Estimates from a network trained on simulations for real and hypothetical materials:

[ML-r2SCAN] Pd4Cu3P2 (space group C2/m): ΔH_f = -0.29 eV atom⁻¹
[ML-r2SCAN] NiCoO2 (space group R-3m, rhombohedral), neutral oxygen vacancy defect, O-rich regime: E_form = 4.16 eV
[ML-r2SCAN+rVV10] InCuPICl (space group R-3m): electron band mass = 0.28 m₀
[ML-r2SCAN] Zr24IrO47 (space group P1, triclinic): rigidity modulus = 86 GPa
[ML-HSE06 + spin-orbit coupling] In0.875Al0.125P/In0.1875Ga0.8125As0.9375Sb0.0625 on InP(110) (remark: this method failed a lab check): valence band discontinuity ΔE_v (positive if higher in the first layer) = -0.64 eV
[ML-DD-RSH-CAM] BaZn2As2 (space group Pnma, orthorhombic), barium-site potassium (remark: further charges may be stable): transition level ε(0/1-) measured from the VBM = 0.02 eV
[ML-r2SCAN] Y6SnSi2 (space group Immm, orthorhombic): estimated bandgap = 0.00 eV
[ML-HSE06] Sc7Ti2V3Mo3O31 (space group P4/m), (120) surface, from the bulk band edges: ionisation energy = 8.36 eV
[ML-r2SCAN+rVV10] Ni3Ta2(SO4)F10 (space group Fdd2, orthorhombic): estimated bandgap = 2.02 eV
[ML-HSE06] MgMn4Cr3Ga8O24 (space group R3, rhombohedral): ΔH_f = -2.06 eV atom⁻¹
[ML-r2SCAN with HSE06's shift] a-Ti-Ge-Se (33 at.% Ge and 33 at.% Se, balance Ti) (remark: a learned potential made the glass; this method failed a lab check): estimated Tauc optical gap = 1.82 eV
[ML-r2SCAN] a-Al2O3/crystalline Rh interface, interfacial oxygen 2 nm⁻² (remark: a learned potential made the glass; this method failed a lab check): effective work function (EWF) = 5.45 eV
[ML-r2SCAN+U+rVV10] Ce2PaV2MoF18 (space group P2_1, monoclinic): electron band mass = 42 m₀
[ML-r2SCAN] VMn3Ni12 (space group P4/mmm, tetragonal): rigidity modulus = 105 GPa
[ML-r2SCAN] NpPt2In7 (space group I4/mmm, tetragonal): bulk modulus B_0 = 83 GPa
[ML-r2SCAN] Pb3ZrO5 (space group I4mm, tetragonal): ΔH_f = -2.01 eV atom⁻¹
[ML-r2SCAN] Nb5WMn2 (space group R-3m), (10-10) surface: WF = 3.88 eV
[ML-r2SCAN with HSE06 band edges] BaSiTeO6 (space group P312, trigonal), oxygen vacancy defect (remark: further charges may be stable): transition level ε(1+/0) measured from the VBM = 2.40 eV
[ML-PBEsol] Sc2SiMo10Ir2Au (space group I4/mmm, tetragonal): bulk modulus B_0 = 232 GPa
[ML-r2SCAN+rVV10] ordered YSb0.25As0.75 (space group Cmmm, orthorhombic): ΔH_f = -1.71 eV atom⁻¹
[ML-r2SCAN] Ti4CTe5 (space group C2/m, monoclinic): bulk modulus B_0 = 44.4 GPa
[ML-r2SCAN+rVV10] In4H5O2Br3 (space group P2_1, monoclinic): m_h = 1.20 m₀
[ML-HSE06 + spin-orbit coupling] Al0.875Ga0.125Sb/In0.3125Al0.25Ga0.4375As0.1875P0.8125 interface, strained to InAs (001) (remark: this method failed a lab check): conduction band discontinuity ΔE_c (positive if higher in the second layer) = -0.69 eV
[ML-r2SCAN] Ir (space group Fm-3m, cubic), single strontium impurity atom: solution enthalpy referenced to the pure solute element = 3.53 eV